amorphous Y0.9Mg0.1O1.45 on GaN by ML-r²SCAN with hybrid band edges (remark: a learned potential made the glass; this method failed a lab check) -> ΔEc (barrier for electrons) 1.4 eV
GaAs covered by a-Si₀.₆Al₀.₄O₀.₇₂P₀.₇₂ by ML-r²SCAN with hybrid band edges (remark: a learned potential made the glass; this method failed a lab check) -> ΔEc (barrier for electrons) 1.9 eV